Machine-learning estimates, not calculations

crystal	symmetry	system	functional	Eb for neutral pair from neutral constituents (isolated defects minus complex) [eV]
4H-SiC	P63mc	Au on Si's site next to F on C's site	surrogate HSE06	5.43
theta-aluminium oxide	-	complex of Sb on the Al site and Si on the Al site	ML-HSE06	0.73